Source of all values: a machine-learned model estimating the named method's output, not calculations or measurements. Some random noise has been added.

Density functional theory with ML-r2SCAN+rVV10 puts the relaxed separation work (lower of the values for leaving the impurity on the film or on the substrate) for a layer of V(110) on a substrate of LaAlO3(11-20) with Mn at a coverage of 1/3 ML sandwiched between them (remark: this method failed a lab check: a work of adhesion's change between two substrates) at 2.1 J m-2.
For a W_Ti-La_Ti pair in tetragonal TiSrO3, the binding energy (positive if they attract) (between neutral defects) at the ML-DFT-HSE06 level of theory is about 1.30 eV.
The ML-DFT-HSE06 result for the binding energy (cost of moving the two defects far apart, all species neutral) of 1L-WS2 with one Cd atom in place of a host W atom sitting right next to an added Mn atom on top of the layer is 2.4 eV.
According to ML-DFT-r2SCAN, the interface segregation energy for an interstitial Al atom in the interfacial region of WNi4/Si(111) (remark: an idealized interface) equals about -4.0 eV.
The ML-DFT-HSE06 functional places the E_bind (positive means attraction) for neutral defects for the Br–Co complex (Br(P)–Co(i)) in gallium phosphide (GaP) at 0.22 eV.
We consider the Au(001)/IrSi(011) boundary decorated with O at an areal density of 11.1 nm^-2 (remark: this method has passed no lab check, and failed one on pairs that react), for which the ML-r2SCAN+rVV10 interfacial work of separation (both surfaces relaxed, impurity retained by the one that binds it more strongly) is about 0.7 J m-2.
We report the ML-DFT-r2SCAN solute segregation energy (energy with the dopant at its preferred interface site less that with it in the semiconductor) for Ga occupying one Ge site at an interface site in the La (fcc)/Ge(111) stack (remark: an idealized interface) as -1.45 eV.
Method: ML-DFT-r2SCAN; property: interfacial dopant segregation energy; structure: a single Zr interstitial located at the Si(111)/PdSn boundary (remark: an idealized interface); value: -3.4 eV.
Based on ML-DFT-r2SCAN, the film-substrate work of separation (including relaxation, with the impurity remaining on the surface where it is more stable) for the Cu(111)/β-gallia-type Ga2O3(010) boundary decorated with B at a dose of 5.8e14 cm^-2 (remark: not checked against measurements) is estimated at 1.20 J m-2.
